# Predictions of a model fitted to DFT for materials that may not exist (not simulated directly)

compound	functional	remark	predicted Tauc gap [eV]
amorphous Sb15Ti7Te67S11	ML-r2SCAN with HSE06's shift	a learned potential made the glass; this method failed a lab check	0.63